Estimated by a model fitted to DFT

3C-SiC (F-43m), S on C's site next to Te on C's site
functional: ML-estimated HSE06
remark: shallow levels aren't counted
(+4/+3) transition level below the conduction band: 0.47 eV

zinc-blende cadmium(II) telluride (F-43m, No. 216), Fe–H complex (Fe_i–H_i)
functional: ML-HSE06
remark: shallow levels aren't counted
(+3/+2) triple donor level below the conduction band: 1.45 eV

β-gallia, C–F complex (C_Ga–F_i)
functional: surrogate HSE06
binding energy of the complex for neutral defects (positive means attraction): 3.95 eV

GaN (P63mc), B migration by the interstitial mechanism, wurtzite, charge -1
functional: surrogate HSE06
migration barrier: 1.69 eV